amorphous SiO2/HfO2 with an oxide layer of Bi, at 3.6×10¹⁴ cations/cm²
functional: ML-r²SCAN
remark: a learned potential made the glass; this method failed a lab check; the HfO2 is largely crystalline
ΔV<sub>th</sub>: -0.719 V

amorphous SiO<sub>2</sub>/HfO<sub>2</sub> gate stack with 75% Ti–25% U oxide dipole layer
functional: ML-r²SCAN
remark: a learned potential made the glass; this method failed a lab check; the HfO2 is largely crystalline
ΔV<sub>th</sub>: -0.181 V

amorphous SiO2/HfO2 with an oxide layer of 75% Ge and 25% Nb
functional: ML-r²SCAN
remark: a learned potential made the glass; this method failed a lab check; the HfO2 is largely crystalline
ΔV<sub>th</sub>: -0.105 V

amorphous SiO<sub>2</sub>/HfO<sub>2</sub> gate stack with 75% Li–25% Po oxide dipole layer
functional: ML-r²SCAN
remark: a learned potential made the glass; this method failed a lab check; the HfO2 is largely crystalline
ΔV<sub>th</sub>: -1.076 V

amorphous SiO<sub>2</sub>/HfO<sub>2</sub> gate stack with 75% W–25% V oxide dipole layer
functional: ML-r²SCAN
remark: a learned potential made the glass; this method failed a lab check; the HfO2 is largely crystalline
ΔV<sub>th</sub>: -0.213 V

amorphous SiO2/HfO2 with an oxide layer of 50% Ca and 50% Dy
functional: ML-r²SCAN
remark: a learned potential made the glass; this method failed a lab check; the HfO2 is largely crystalline
ΔV<sub>th</sub>: -0.663 V

amorphous SiO2/HfO2 with an oxide layer of Na
functional: ML-r²SCAN
remark: a learned potential made the glass; this method failed a lab check; the HfO2 is largely crystalline
ΔV<sub>th</sub>: -1.634 V

amorphous SiO<sub>2</sub>/HfO<sub>2</sub> gate stack with 75% Sn–25% Ga oxide dipole layer
functional: ML-r²SCAN
remark: a learned potential made the glass; this method failed a lab check; the HfO2 is largely crystalline
ΔV<sub>th</sub>: 0.019 V

amorphous SiO<sub>2</sub>/HfO<sub>2</sub> gate stack with 75% Ac–25% Lu oxide dipole layer
functional: ML-r²SCAN
remark: a learned potential made the glass; this method failed a lab check; the HfO2 is largely crystalline
ΔV<sub>th</sub>: -0.511 V

amorphous SiO<sub>2</sub>/HfO<sub>2</sub> gate stack with 50% Pr–50% Zr oxide dipole layer
functional: ML-r²SCAN
remark: a learned potential made the glass; this method failed a lab check; the HfO2 is largely crystalline
ΔV<sub>th</sub>: -0.373 V

amorphous SiO2/HfO2 with an oxide layer of 75% V and 25% La
functional: ML-r²SCAN
remark: a learned potential made the glass; this method failed a lab check; the HfO2 is largely crystalline
ΔV<sub>th</sub>: -0.323 V

amorphous SiO2/HfO2 with an oxide layer of 50% In and 50% Sr
functional: ML-r²SCAN
remark: a learned potential made the glass; this method failed a lab check; the HfO2 is largely crystalline
ΔV<sub>th</sub>: -0.776 V

amorphous SiO<sub>2</sub>/HfO<sub>2</sub> gate stack with 50% Sr–50% V oxide dipole layer
functional: ML-r²SCAN
remark: a learned potential made the glass; this method failed a lab check; the HfO2 is largely crystalline
ΔV<sub>th</sub>: -0.622 V

amorphous SiO<sub>2</sub>/HfO<sub>2</sub> gate stack with 75% Sn–25% B oxide dipole layer
functional: ML-r²SCAN
remark: a learned potential made the glass; this method failed a lab check; the HfO2 is largely crystalline
ΔV<sub>th</sub>: -0.041 V

amorphous SiO<sub>2</sub>/HfO<sub>2</sub> gate stack with 50% Rb–50% Y oxide dipole layer
functional: ML-r²SCAN
remark: a learned potential made the glass; this method failed a lab check; the HfO2 is largely crystalline
ΔV<sub>th</sub>: -1.264 V

amorphous SiO<sub>2</sub>/HfO<sub>2</sub> gate stack with 75% Ti–25% Zr oxide dipole layer
functional: ML-r²SCAN
remark: a learned potential made the glass; this method failed a lab check; the HfO2 is largely crystalline
ΔV<sub>th</sub>: -0.066 V

amorphous SiO<sub>2</sub>/HfO<sub>2</sub> gate stack with 50% Sm–50% W oxide dipole layer
functional: ML-r²SCAN
remark: a learned potential made the glass; this method failed a lab check; the HfO2 is largely crystalline
ΔV<sub>th</sub>: -0.297 V

amorphous SiO<sub>2</sub>/HfO<sub>2</sub> gate stack with 75% W–25% Eu oxide dipole layer
functional: ML-r²SCAN
remark: a learned potential made the glass; this method failed a lab check; the HfO2 is largely crystalline
ΔV<sub>th</sub>: -0.247 V

amorphous SiO2/HfO2 with an oxide layer of 50% Cs and 50% Sm
functional: ML-r²SCAN
remark: a learned potential made the glass; this method failed a lab check; the HfO2 is largely crystalline
ΔV<sub>th</sub>: -1.220 V

amorphous SiO<sub>2</sub>/HfO<sub>2</sub> gate stack with 50% Ba–50% Ti oxide dipole layer
functional: ML-r²SCAN
remark: a learned potential made the glass; this method failed a lab check; the HfO2 is largely crystalline
ΔV<sub>th</sub>: -0.776 V

amorphous SiO<sub>2</sub>/HfO<sub>2</sub> gate stack with 75% Ca–25% B oxide dipole layer
functional: ML-r²SCAN
remark: a learned potential made the glass; this method failed a lab check; the HfO2 is largely crystalline
ΔV<sub>th</sub>: -0.719 V

amorphous SiO<sub>2</sub>/HfO<sub>2</sub> gate stack with 50% C–50% Gd oxide dipole layer
functional: ML-r²SCAN
remark: a learned potential made the glass; this method failed a lab check; the HfO2 is largely crystalline
ΔV<sub>th</sub>: -0.480 V

amorphous SiO2/HfO2 with an oxide layer of 50% V and 50% Ge
functional: ML-r²SCAN
remark: a learned potential made the glass; this method failed a lab check; the HfO2 is largely crystalline
ΔV<sub>th</sub>: -0.169 V

amorphous SiO2/HfO2 with an oxide layer of 75% Ta and 25% Zr
functional: ML-r²SCAN
remark: a learned potential made the glass; this method failed a lab check; the HfO2 is largely crystalline
ΔV<sub>th</sub>: -0.155 V

amorphous SiO<sub>2</sub>/HfO<sub>2</sub> gate stack with 75% Pm–25% Ta oxide dipole layer
functional: ML-r²SCAN
remark: a learned potential made the glass; this method failed a lab check; the HfO2 is largely crystalline
ΔV<sub>th</sub>: -0.401 V

amorphous SiO<sub>2</sub>/HfO<sub>2</sub> gate stack with 50% Ga–50% Y oxide dipole layer
functional: ML-r²SCAN
remark: a learned potential made the glass; this method failed a lab check; the HfO2 is largely crystalline
ΔV<sub>th</sub>: -0.173 V

amorphous SiO2/HfO2 with an oxide layer of 75% Nd and 25% Dy
functional: ML-r²SCAN
remark: a learned potential made the glass; this method failed a lab check; the HfO2 is largely crystalline
ΔV<sub>th</sub>: -0.538 V

TlO_x-inserted amorphous SiO<sub>2</sub>/HfO<sub>2</sub> at a cation dose of 3.6×10¹⁴ cm⁻²
functional: ML-r²SCAN
remark: a learned potential made the glass; this method failed a lab check; the HfO2 is largely crystalline
ΔV<sub>th</sub>: -1.157 V

amorphous SiO<sub>2</sub>/HfO<sub>2</sub> gate stack with 75% B–25% Ag oxide dipole layer
functional: ML-r²SCAN
remark: a learned potential made the glass; this method failed a lab check; the HfO2 is largely crystalline
ΔV<sub>th</sub>: -0.624 V

stack with a mixed oxide of lanthanum (50%) and scandium (50%) between amorphous SiO<sub>2</sub> and amorphous HfO<sub>2</sub> at a coverage of 3.6×10¹⁴ cations/cm²
functional: ML-r²SCAN
remark: a learned potential made the glass; this method failed a lab check; the HfO2 is largely crystalline
ΔV<sub>th</sub>: -0.418 V

amorphous SiO2/HfO2 with an oxide layer of 50% B and 50% Ca, at 10.9×10¹⁴ cations/cm²
functional: ML-r²SCAN
remark: a learned potential made the glass; this method failed a lab check; the HfO2 is largely crystalline
ΔV<sub>th</sub>: -0.605 V

amorphous SiO<sub>2</sub>/HfO<sub>2</sub> gate stack with 50% Rb–50% U oxide dipole layer
functional: ML-r²SCAN
remark: a learned potential made the glass; this method failed a lab check; the HfO2 is largely crystalline
ΔV<sub>th</sub>: -0.867 V